A machine-learned model estimated all of the following values to approximate the stated functional; they are not calculations or measurements. Some random noise has been added.

The estimated HSE06 neutral-state binding energy for a single Ca atom replacing Ge next to the Zr_Si substitutional defect in SiGe, ordered as zinc blende (the real alloy is random) is 2.3 eV.
The neutral-pair binding energy (positive when the pair is more stable than its separate neutral parts) obtained with estimated HSE06 for the Ag interstitial next to Ba occupying one Si site in SiGe, ordered as zinc blende (the real alloy is random) is 2.7 eV.
In estimated HSE06, the binding energy associated with the nearest-neighbour pair of the Nb interstitial and H occupying one Si site in silicon (remark: all defects neutral) is about 2.9 eV.
In the estimated HSE06 description of Ru occupying one Si site and the Zr-on-Si substitution side by side in SiGe, ordered as zinc blende (the real alloy is random), the pair binding energy (neutral charge states, negative if unbound) is 0.9 eV.
Here the interstitial trapping energy for interstitial Fe held at a vacancy decorated with one Bi on adjacent substitutional sites in Ge (Fd-3m) (remark: all defects neutral) is given by estimated HSE06 as 2.92 eV.
Estimated HSE06 puts the pairwise binding energy for Si with Na at an interstitial site sitting right next to As occupying one Si site (remark: all defects neutral) at about 0.2 eV.
Using estimated HSE06, we find that the defect-pair binding energy (all species neutral, positive for attraction) for substitutional Mg on the Si site and Sn at a site normally held by Ge side by side in SiGe, ordered as zinc blende (the real alloy is random) is about -0.1 eV.
As for silicon containing a single Y atom replacing Si and Ca occupying one Si site as nearest neighbours (remark: all defects neutral), the defect-defect binding energy with estimated HSE06 comes out at about 1.88 eV.
As for substitutional Ag and the Bi-on-Si substitution side by side in silicon (remark: all defects neutral), the binding energy with estimated HSE06 comes out at 2.0 eV.
Method: estimated HSE06; property: binding energy (separated minus paired, all defects neutral); structure: substitutional Na with one F atom in place of a host Ge atom as its nearest neighbour in Ge (Fd-3m); value: 3.1 eV.
In estimated HSE06, the pair binding energy (energy of the isolated neutral defects minus that of the neutral pair) associated with Pd substituting for Ge and vanadium substituting for Ge on neighbouring sites in SiGe, ordered as zinc blende (the real alloy is random) is 1.73 eV.
